Provenance: each value below was estimated by a machine-learned model emulating the named method, and none was calculated or measured. Some random noise has been added.

ML-estimated r2SCAN+rVV10 | TiN(001) bonded to TaN(10-11) (ε-TaN structure) with 3.6e14 C atoms per square centimetre in between (remark: this method has passed no lab check, and failed one on pairs that react) | film-substrate work of separation (including relaxation, with the impurity remaining on the surface where it is more stable) | about 2.6 J/m²
Based on ML-estimated r2SCAN+rVV10, the relaxed film-substrate work of separation for an interface holding C impurities at 1.0e15 cm⁻² between NiAl(110) and Sc2O3(110) (bixbyite structure) (remark: this method failed a lab check: a work of adhesion's change between two substrates) is estimated at 2.1 J/m².
The ML-estimated r2SCAN+rVV10 relaxed separation work (lower of the values for leaving the impurity on the film or on the substrate) for the Fe(110)/NaCl(110) (rock salt structure) interface with 9.1 atoms of H per square nanometre (remark: this method failed a lab check: a work of adhesion's change between two substrates) is 0.6 J/m².
Applied to the Pt(111)/In2O3(11-20) (corundum structure) interface with 12.0 atoms/nm² of Ti (remark: this method failed a lab check: a work of adhesion's change between two substrates), ML-estimated r2SCAN+rVV10 gives the relaxed separation work as about 4.6 J/m2.
In the ML-estimated r2SCAN+rVV10 description of the Bi(0001)/W-ended tungsten carbide-type WC(0001) junction incorporating N impurities at 1.2e15 cm⁻² (remark: this method has passed no lab check, and failed one on pairs that react), the relaxed interfacial work of separation is 0.7 J/m2.
We consider TiAl(101) in contact with orthorhombic perovskite-type CaZrO3(001) across an interface containing F at 0.29 monolayer coverage (remark: not checked against measurements), for which the ML-estimated r2SCAN impurity-modified work of separation is 0.9 J/m2.
The predicted relaxed work of separation (impurity left on the energetically preferred surface) for a film of CuZn(110) on Mo2C(111) (ζ-Fe2N structure) with a sheet density of 1.1e15 P atoms per cm² at the interface (remark: not checked against measurements), using ML-estimated r2SCAN, is 1.13 J/m2.
Result for the Al3Sc(111)/MgF2(110) (rutile structure) stack with 9.3 atoms of Mn per square nanometre between the layers (remark: not checked against measurements), ML-estimated r2SCAN level, work of separation (relaxed, with the impurity staying on whichever surface gives the lower energy): about 0.8 J/m2.
We consider an overlayer of Au(001) on ZnF2(110) (rutile structure) with 3.9 atoms/nm² of Mg at the buried interface (remark: not checked against measurements), for which the ML-estimated r2SCAN interfacial work of separation (both surfaces relaxed, impurity retained by the one that binds it more strongly) is about 0.7 J/m2.
The ML-estimated r2SCAN functional places the relaxed work of separation (impurity left on the energetically preferred surface) for Ce(001)/TaSi2(10-11) (C40 structure) with F at 1 monolayer coverage between film and substrate (remark: not checked against measurements) at 1.90 J/m².
The work of separation that ML-estimated r2SCAN+rVV10 assigns to the RuAl(110)/CrB-type NbB(111) boundary decorated with 1/2 ML of Ti (remark: this method has passed no lab check, and failed one on pairs that react) is 4.0 J/m².
